# Values estimated by a neural network (not first-principles results)

P63mc BeO(0001)A on I-42d AgGaTe2(110); ML-r2SCAN+rVV10 with HSE06 band edges; conduction band offset (film relative to the substrate): 4.94 eV
Fm-3m SrS (100)/C2/c BiVO<sub>4</sub> (110); ML-r2SCAN+rVV10 with HSE06 band edges; conduction band offset (film relative to the substrate): 1.65 eV
Fd-3m CoAl<sub>2</sub>O<sub>4</sub> (100)/R-3c Al<sub>2</sub>O<sub>3</sub> (01-12); ML-r2SCAN+rVV10 with HSE06 band edges; conduction band offset (film relative to the substrate): -2.03 eV
Cmc2<sub>1</sub> ZrGeTe<sub>4</sub> (010)/F-43m ZnTe (110); ML-r2SCAN+rVV10 with HSE06 band edges; conduction band offset (film relative to the substrate): -0.93 eV
Fm-3m NaCl (100)/P4<sub>3</sub>2<sub>1</sub>2 Cu<sub>2</sub>S (100); ML-r2SCAN+rVV10 with HSE06 band edges; conduction band offset (film relative to the substrate): 2.34 eV
P63/mmc LiO(11-20) on P63/mmc CuScO2(10-10); ML-r2SCAN+rVV10 with HSE06 band edges; conduction band offset (film relative to the substrate): -0.75 eV
Fm-3m LiCl(100) on Fm-3m PbSe(100); ML-r2SCAN+rVV10 with HSE06 band edges; conduction band offset (film relative to the substrate): 4.24 eV
F-43m ZnS (110)/Fm-3m CrN (100); ML-r2SCAN+rVV10 with HSE06 band edges; conduction band offset (film relative to the substrate): 0.71 eV
P6<sub>3</sub>/mmc InSe (0001)/Fm-3m LiF (100); ML-r2SCAN+rVV10 with HSE06 band edges; conduction band offset (film relative to the substrate): -5.64 eV
Fd-3m CoAl2O4(110) on P31c Ge3N4(10-10); ML-r2SCAN+rVV10 with HSE06 band edges; conduction band offset (film relative to the substrate): 0.96 eV
Fm-3m KF (100)/Fd-3m La<sub>2</sub>Sn<sub>2</sub>O<sub>7</sub> (100); ML-r2SCAN+rVV10 with HSE06 band edges; conduction band offset (film relative to the substrate): 1.23 eV
R-3 MgPdF<sub>6</sub> (11-20)/P4<sub>2</sub>/mnm GeO<sub>2</sub> (100); ML-r2SCAN+rVV10 with HSE06 band edges; conduction band offset (film relative to the substrate): -1.18 eV
F-43m AlP(110) on R-3 BiI3(01-12), fit 3; ML-r2SCAN+rVV10 with HSE06 band edges; conduction band offset (film relative to the substrate): 0.50 eV
Fm-3m NaF (100)/R-3c GaBO<sub>3</sub> (10-11); ML-r2SCAN+rVV10 with HSE06 band edges; conduction band offset (film relative to the substrate): 1.53 eV
Fm-3m SrO (100)/R-3m CuInO<sub>2</sub> (01-12); ML-r2SCAN+rVV10 with HSE06 band edges; conduction band offset (film relative to the substrate): 1.91 eV
Pnma Ca<sub>2</sub>Sn (101)/I-42d CuGaSe<sub>2</sub> (110); ML-r2SCAN+rVV10 with HSE06 band edges; conduction band offset (film relative to the substrate): -0.08 eV